| crystal | symmetry | system | method | remark | result |
|---|---|---|---|---|---|
| monoclinic Rb7Li5Cd3Mn2In2Se14 | Cm | - | ML-r2SCAN+rVV10 | - | estimated band gap 1.61 eV |
| tetragonal Pr3Si2Se8Br | I4/mmm | - | ML-r2SCAN | without LO-TO splitting | highest zone-center phonon frequency 462 cm-1 |
| monoclinic Ba2LaAg5S6 | C2/m | S-site F, under the most favorable growth conditions for the defect | ML-r2SCAN with HSE06 band edges | further charges may be stable | formation energy with Fermi level in mid gap 1.61 eV |
| RbCoBr3 | P63/mmc | - | ML-r2SCAN+rVV10 | - | hole mass 2.19 m_e |
| tetragonal ScZn2Al | P4/mmm | - | ML-r2SCAN | - | estimated band gap 0.00 eV |
| KNaMoS4 | P21/m | Ni on Mo's site, in the growth that favours it most | ML-r2SCAN with HSE06 band edges | further charges may be stable | formation energy with Fermi level in mid gap 2.50 eV |
| a-Sn6Si32Te62 (at.%) | - | - | ML-r2SCAN | a learned potential made the glass | static dielectric constant 13.3 |
| orthorhombic CsScO2 | Pbca | - | ML-HSE06, on the structure from r2SCAN+U | - | electronic permittivity 3.13 |
| orthorhombic CoGe (cobalt monogermanide) | Pnma | paired Ge-on-Co and Co-on-Ge antisites, charge: 0 | ML-r2SCAN | - | energy to exchange two nearby atoms 3.27 eV |
| GaAs0.8125P0.1875/GaAs0.875P0.125 on Al0.75Ga0.25P(001) | - | - | ML-HSE06 with spin–orbit coupling | this method failed a lab check | hole barrier from the first layer into the second -0.04 eV |
| triclinic Cu2ReBr6 | P1 | - | ML-HSE06 | - | estimated band gap 1.91 eV |
| Ho3Pt2Al9 | Immm | Al and Pt on each other's sites, charge: 0 | ML-r2SCAN | - | energy to exchange two nearby atoms 0.71 eV |
| amorphous Nb0.8P0.2O2.5 on Si | - | - | ML-r2SCAN with hybrid band edges | a learned potential made the glass; this method failed a lab check | electron barrier 0.33 eV |
| RbTlBr4 | Pnna | (100) surface, from the bulk band edges | ML-r2SCAN+rVV10 | - | ionization energy 7.06 eV |
| junction between BaTiO3 and CaZrO3, (001) orientation, at the in-plane lattice constant of LaAl0.5Lu0.5O3 | - | - | an ML model of a dielectric-dependent hybrid with spin–orbit coupling | this method failed a lab check | electron barrier from the first layer into the second 2.25 eV |
| ScW2C3 | C2/m | - | ML-r2SCAN | - | bulk modulus 310 GPa |
| NaSrP3O9 | P-1 | (001) surface, from the bulk band edges | ML-r2SCAN | - | ionization energy 7.86 eV |
| a-(SiO2)0.862(Al2O3)0.064(ZrO2)0.074 | - | - | ML-r2SCAN with HSE06's shift | a learned potential made the glass; this method failed a lab check | estimated Tauc gap 6.04 eV |
| monoclinic Ca7Ge2NbN9 | P21/m | - | ML-r2SCAN | - | mean lattice thermal conductivity with one isotope of each element at 300 K by the Boltzmann equation in r2SCAN 2.44 W/(m K) |
| (001) tetragonal Y2SnTe surface | I41/amd | - | an ML model of the study of adsorption in HSE06+D4 (starting from r2SCAN's structures) | - | adsorption energy of H by HSE06+D4 0.23 eV |
| a-Ga19Ge7As24Se50 (at.%) | - | - | ML-HSE06 | a learned potential made the glass | estimated gap without tail states 2.12 eV |
| Mo5Si3 (100) (I4/mcm)/GeO2 (110) (P42/mnm) interface, fit 4 | - | - | ML-r2SCAN+rVV10 | this method failed a lab check | work of separation 1.94 J/m² |
| SrTi2SnO6 | Amm2 | neutral O vacancy, O-rich | ML-r2SCAN+U | - | formation energy 5.36 eV |
| rhombohedral Bi3InS6 | R3m | In-site Pt, under the most favorable growth conditions for the defect | ML-r2SCAN+rVV10 with HSE06 band edges | further charges may be stable | formation energy with Fermi level in mid gap 0.74 eV |